These calculated values have been blurred a little, so none is exact

We ran approximate HSE06 on As on N's site next to Si on Ga's site in wurtzite GaN [P63mc] and found that its binding energy (positive if they attract) (Fermi level at the valence band's top) is -0.76 eV.

We ran approximate HSE06 on an interstitial H atom next to H at an interstitial site in α-quartz SiO2 (remark: the host may rearrange around H_i–H_i(-2)) and found that its ε(0/-2) above the valence band maximum is 7.25 eV.

When the V_Ge-O_i pair in zinc-blende SiGe [F-43m] (an ordered alloy) is calculated with approximate HSE06 (remark: v_Ge–O_i(-2) can rearrange into a lower defect; the host may rearrange around v_Ge–O_i(-2); v_Ge–O_i can rearrange into a lower defect; v_Ge(-2) can rearrange into a lower defect), the binding energy of the -2 complex is 2.26 eV.

When the first-neighbour pair formed by one W atom in place of a host Hf atom and a vacancy on the O sublattice in HfZrO4 [Pc] (an ordered alloy) is calculated with approximate HSE06, the +2/+1 charge-state transition energy above the VBM is 3.91 eV.